Surrogate-model predictions

Nb$_3$Si(110) [P4$_2$/n] on silver(110) [Fm$\bar{3}$m] | ML-estimated r2SCAN+rVV10 | work per unit area to separate the interface into two free surfaces: 2.69 J/m2
cobalt monoboride (001) [Pnma] on Sr$_3$SnO(100) [Pm$\bar{3}$m] | ML-estimated r2SCAN+rVV10 | work per unit area to separate the interface into two free surfaces: 2.37 J/m2
dirhodium phosphide (110) [Fm$\bar{3}$m] on NaScO$_2$(10$\bar{1}$4) [R$\bar{3}$m] | ML-estimated r2SCAN+rVV10 (remark: this method failed a lab check: work of separation) | work per unit area to separate the interface into two free surfaces: 0.65 J/m2
hafnium(10$\bar{1}$1) [P6$_3$/mmc] on trititanium aluminide (20$\bar{2}$1) [P6$_3$/mmc] | ML-estimated r2SCAN+rVV10 | work per unit area to separate the interface into two free surfaces: 4.02 J/m2
Fm-3m Ir(110) on I4/mcm Ta5Si3(110) | ML-estimated r2SCAN+rVV10 | work per unit area to separate the interface into two free surfaces: 5.89 J/m2
P63/mmc ZrNi3(0001) on Pmmn Cu3Al(100) | ML-estimated r2SCAN+rVV10 | work per unit area to separate the interface into two free surfaces: 3.99 J/m2
tantalum arsenide (001) [I4$_1$md] on strontium molybdate (001) [I4$_1$/a] | ML-estimated r2SCAN+rVV10 (remark: this method failed a lab check: work of separation) | work per unit area to separate the interface into two free surfaces: 1.93 J/m2
zirconium monotelluride (10$\bar{1}$1) [P$\bar{6}$m2] on platinum monogermanide (001) [Pnma] | ML-estimated r2SCAN+rVV10 | work per unit area to separate the interface into two free surfaces: 2.26 J/m2
P63/mmc Ta2AlC(0001) on Fd-3m ZrW2(111) | ML-estimated r2SCAN+rVV10 | work per unit area to separate the interface into two free surfaces: 6.7 J/m2
zirconium(0001) [P6$_3$/mmc] on pentamolybdenum trisilicide (110) [I4/mcm] | ML-estimated r2SCAN+rVV10 | work per unit area to separate the interface into two free surfaces: 4.04 J/m2
P4/mbm Ta3B2(100) on Pnnm NiSb2(010) | ML-estimated r2SCAN+rVV10 | work per unit area to separate the interface into two free surfaces: 2.89 J/m2
Pmn21 WTe2(001) on R-3m KLaS2(10-14) | ML-estimated r2SCAN+rVV10 (remark: this method failed a lab check: work of separation) | work per unit area to separate the interface into two free surfaces: 0.36 J/m2
copper niobium sulfide (110) [P$\bar{4}$3m] on chromium disilicide (10$\bar{1}$0) [P6$_2$22] | ML-estimated r2SCAN+rVV10 | work per unit area to separate the interface into two free surfaces: 1.75 J/m2
Nb$_5$Se$_4$(100) [I4/m] on iridium trifluoride (01$\bar{1}$2) [R$\bar{3}$c] | ML-estimated r2SCAN+rVV10 (remark: this method failed a lab check: work of separation) | work per unit area to separate the interface into two free surfaces: 1.32 J/m2
Ta$_2$Se$_3$(10$\bar{1}$) [P2$_1$/m] on CsCuO(100) [Cmcm] | ML-estimated r2SCAN+rVV10 (remark: this method failed a lab check: work of separation) | work per unit area to separate the interface into two free surfaces: 0.46 J/m2
cobalt monosilicide (110) [P2$_1$3] on YAg(110) [Pm$\bar{3}$m] | ML-estimated r2SCAN+rVV10 | work per unit area to separate the interface into two free surfaces: 2.96 J/m2
LiAlGe(110) [F$\bar{4}$3m] on aluminum antimonide (100) [F$\bar{4}$3m] | ML-estimated r2SCAN+rVV10 | work per unit area to separate the interface into two free surfaces: 0.99 J/m2
rhodium silicide (111) [P2$_1$3] on boron arsenide (111)A [F$\bar{4}$3m] | ML-estimated r2SCAN+rVV10 (remark: this method failed a lab check: work of separation) | work per unit area to separate the interface into two free surfaces: 3.43 J/m2
AuSn$_4$(010) [Ccce] on tin(IV) fluoride (001) [I4/mmm] | ML-estimated r2SCAN+rVV10 (remark: this method failed a lab check: work of separation) | work per unit area to separate the interface into two free surfaces: 0.38 J/m2
barium titanate (100) [P4mm] on strontium zinc oxide (001) [Pnma] | ML-estimated r2SCAN+rVV10 | work per unit area to separate the interface into two free surfaces: 1.92 J/m2
iridium(111) [Fm$\bar{3}$m] on calcium molybdate (101) [I4$_1$/a] | ML-estimated r2SCAN+rVV10 (remark: this method failed a lab check: work of separation) | work per unit area to separate the interface into two free surfaces: 0.88 J/m2
P63/mcm Hf5Ge3(10-10) on I41/amd Mg2NF(001) | ML-estimated r2SCAN+rVV10 (remark: this method failed a lab check: work of separation) | work per unit area to separate the interface into two free surfaces: 1.64 J/m2
dicobalt boride (110) [I4/mcm] on Y$_3$Ge$_5$(010) [Fdd2] | ML-estimated r2SCAN+rVV10 | work per unit area to separate the interface into two free surfaces: 3.32 J/m2
vanadium(100) [Im$\bar{3}$m] on dicobalt boride (101) [I4/mcm] | ML-estimated r2SCAN+rVV10 | work per unit area to separate the interface into two free surfaces: 4.87 J/m2
palladium(110) [Fm$\bar{3}$m] on copper gallium sulfide (101) [I$\bar{4}$2d] | ML-estimated r2SCAN+rVV10 (remark: this method failed a lab check: work of separation) | work per unit area to separate the interface into two free surfaces: 2.16 J/m2
BiTi$_8$O$_7$(010) [Cmmm] on vanadium dihydride (111) [Fm$\bar{3}$m] | ML-estimated r2SCAN+rVV10 | work per unit area to separate the interface into two free surfaces: 1.67 J/m2
tungsten disilicide (001) [I4/mmm] on copper antimony disulfide (001) [Pnma] | ML-estimated r2SCAN+rVV10 (remark: this method failed a lab check: work of separation) | work per unit area to separate the interface into two free surfaces: 1.36 J/m2
Pm-3m ScPt3(110) on I4/mmm WSi2(110) | ML-estimated r2SCAN+rVV10 | work per unit area to separate the interface into two free surfaces: 4.63 J/m2
Fm-3m Al(100) on I-4 Ni3P(100) | ML-estimated r2SCAN+rVV10 | work per unit area to separate the interface into two free surfaces: 3.22 J/m2
iron palladium (001) [P4/mmm] on BaMoO$_3$(100) [Pm$\bar{3}$m] | ML-estimated r2SCAN+rVV10 | work per unit area to separate the interface into two free surfaces: 3.27 J/m2
copper dialuminide (110) [I4/mcm] on holmium(10$\bar{1}$1) [P6$_3$/mmc] | ML-estimated r2SCAN+rVV10 | work per unit area to separate the interface into two free surfaces: 2.84 J/m2
potassium hydride (110) [Fm$\bar{3}$m] on calcium oxide (100) [Fm$\bar{3}$m] | ML-estimated r2SCAN+rVV10 | work per unit area to separate the interface into two free surfaces: 0.44 J/m2